Rough figures, taken from calculations and perturbed at random

GeO2 in P3121, vacancy-mediated F diffusion, α-quartz, on O's site, paired with a vacancy of O, charge +3; approximate HSE06 (remark: The guest and the vacancy have formal charges of one sign, so they may repel, and be kept together only by the definition; In r2SCAN a form with the empty site further from the guest, or the host further rearranged, lies up to 0.2 eV below the lowest compact form); migration barrier (along [0 0 1]) 2.18 eV
monoclinic HfO2, complex of Sr substituting for Hf and W in place of one Hf atom; approximate HSE06 (remark: the host may rearrange around Sr_Hf–W_Hf(+2); the host may rearrange around Sr_Hf(0)); defect-pair binding energy for Sr_Hf(0) + W_Hf(+2) → Sr_Hf–W_Hf(+2) 0.51 eV
wurtzite GaN in P63mc, iron replacing a gallium atom next to a nitrogen interstitial; approximate HSE06; complex binding energy with E_F at the conduction band's bottom 0.51 eV
zinc-blende ZnS in F-43m, complex of an Ag atom occupying a Zn site and a H atom at an interstitial site; approximate HSE06; association energy for Ag_Zn(0) + H_i(+1) → Ag_Zn–H_i(+1) 0.99 eV
zinc-blende InP in F-43m, Si occupying one In site with Cd on the In sublattice as its nearest neighbour; approximate HSE06; binding energy (positive if they attract) (Fermi level at the conduction band's bottom) 0.59 eV
zinc-blende SiGe in F-43m, nearest-neighbour pair of O at an interstitial site and the O_i defect, an ordered alloy; approximate HSE06; E_B (neutral) 1.28 eV
4H-SiC, P_C-Si_C complex; approximate HSE06; complex binding energy, P_C(+1) + Si_C(0) → P_C–Si_C(+1) -0.18 eV
crystalline InGaZnO4, with Ga and Zn ordered in rows, nearest-neighbour configuration of a single In vacancy and a single H interstitial; approximate HSE06 (remark: v_In–H_i(+2) can rearrange into a lower defect; the host may rearrange around v_In–H_i(+2); the host may rearrange around v_In–H_i(+1)); transition level above valence band (+2/+1) 0.04 eV